Rough figures, taken from calculations and perturbed at random

crystal, symmetry, system, method, remark, result
rock-salt MgO, -, Na_Mg substitution, approximate HSE06, -, transition level below conduction band (0/-1) 6.06 eV
zinc-blende ZnS, -, H at an interstitial site immediately neighbouring one Ag atom in place of a host Zn atom, approximate HSE06, -, transition level below conduction band (0/-2) 0.41 eV
germanium, -, vacancy of Ge next to interstitial F, approximate HSE06, -, energy of the +1/0 transition below the conduction band bottom 0.66 eV
4H-SiC, P63mc, O_C-P_Si pair, approximate HSE06, -, +3/+2 thermodynamic level below the CBM 3.01 eV
zinc-blende GaP, -, vacancy left by a missing Ga atom paired with the V_P defect at nearest-neighbour distance, approximate HSE06, -, ε(-2/-3) measured down from the conduction band edge 0.52 eV
wurtzite GaN, -, Ge at a site normally held by Ga as a nearest neighbour of one Mn atom in place of a host Ga atom, approximate HSE06, -, depth of the +2/+1 level below the CBM 2.77 eV
zinc-blende AlAs, -, 1NN complex of the O_As substitutional defect with the As vacancy, approximate HSE06, the host may rearrange around O_As–v_As(+1); the host may rearrange around O_As–v_As(0); O_As–v_As can rearrange into a lower defect, distance of the +1/0 level below the conduction band 0.7 eV